Estimated by a model fitted to DFT

Pnma SrRuO3(100) on Fm-3m Pt(110) | ML-estimated r2SCAN+rVV10 | work of separation: 2.8 J/m²
P63/mmc Sr(10-11) on C2 Ni5Ge3(110) | ML-estimated r2SCAN+rVV10 | work of separation: 2.14 J/m²
film of P4$_{1}$32 Nb$_{3}$Al$_{2}$C (110) on P6$_{3}$/mcm Zr$_{5}$Ge$_{3}$ (10-10) | ML-estimated r2SCAN+rVV10 | work of separation: 3.73 J/m²
film of P4/mmm BaNb$_{4}$O$_{6}$ (001) on P4/mmm TiAl (001) | ML-estimated r2SCAN+rVV10 | work of separation: 2.91 J/m²